Predictions of a model fitted to DFT for known or invented materials (not calculations)

ML-r2SCAN on a learned potential's paths predicts that Ga migration by the interstitial mechanism in Ba3Ga5 (Cmcm) (path: the easiest) has a migration barrier E$_{m}$ of 0.52 eV.
ML-r2SCAN meta-GGA gives amorphous SiLaON (32.6 at.% Si, 4.4 at.% La, 45.4 at.% O and 17.6 at.% N) (remark: a learned potential made the glass) a formation energy of -2.41 eV/atom.